Surrogate-model predictions

rhombohedral LaAlO3, Re on Al's site next to Sb on Al's site / surrogate HSE06 / binding energy (Fermi level at the valence band's top) -1.14 eV
3C-SiC, B_C-Co_i complex / estimated HSE06 / fixed-charge binding energy (q = 0) 1 eV
β-Si3N4, nearest-neighbor pair of a Si_N substitution and As in place of one Si atom / surrogate HSE06 (remark: shallow levels aren't counted) / (0/-1) level measured from the valence band maximum 3.41 eV
AlAs (F-43m), Au migration by the interstitial mechanism, zinc-blende, charge +1 / ML-predicted r2SCAN / migration energy 0.44 eV
cubic Sc2O3 (Ia-3), Be replacing a Sc atom paired with Zn on the Sc site / surrogate HSE06 (remark: shallow levels aren't counted) / energy of the +2/+1 transition below the conduction band bottom 5.1 eV
Hf0.5Zr0.5O2 in hafnia's polar orthorhombic form, with Hf and Zr in alternate (001) planes, nearest-neighbour configuration of one Al atom in place of a host Zr atom and a single Hf atom replacing Zr / ML-estimated HSE06 (remark: shallow levels aren't counted) / ε(0/-1) − E_V 1.01 eV
quartz (SiO2) (P3221), Ca in place of one Si atom next to Sn in place of one Si atom / ML-estimated HSE06 (remark: shallow levels aren't counted) / transition level above valence band (+1/0) 0.91 eV
rock-salt MgO, Y_Mg substitution next to an extra, interstitial copper atom / surrogate HSE06 / complex binding energy with E_F at the conduction band's bottom 1.01 eV
Ge (Fd-3m), O migration by the vacancy mechanism, diamond-cubic, on Ge's site, paired with a vacancy of Ge, charge -1 / surrogate r2SCAN / long-range migration barrier 1.23 eV
tetragonal SnO, complex of a Ga_O substitution and substitutional Sr on the Sn sublattice / surrogate HSE06 / neutral binding energy 0.24 eV
zinc-blende GaAs, As vacancy as a nearest neighbour of an extra Cl atom between lattice sites / estimated HSE06 / pair binding energy for a Fermi level at the valence band's top 1.45 eV
zinc-blende SiGe, Se atom occupying a Ge site next to a missing Ge atom, an ordered alloy / ML-predicted HSE06 (remark: shallow levels aren't counted) / ε(0/-1) − E_V 0.69 eV
m-HfO2, In replacing a Hf atom paired with a N interstitial / ML-estimated HSE06 (remark: shallow levels aren't counted) / transition level above valence band (+2/+1) 1.36 eV
cubic BN, C on B's site next to Fe on B's site / estimated HSE06 / binding energy (positive if they attract) (C_B(-1) + Fe_B(-1) → C_B–Fe_B(-2)) 0.9 eV
zinc-blende InP (F-43m), Nb_In-Se_P complex / ML-HSE06 / binding energy (positive if they attract) (Nb_In(+2) + Se_P(+1) → Nb_In–Se_P(+3)) -0.86 eV
bulk 2H-MoS2, complex of La substituting for Mo and W substituting for Mo / surrogate HSE06 / complex binding energy for total charge +1 0.07 eV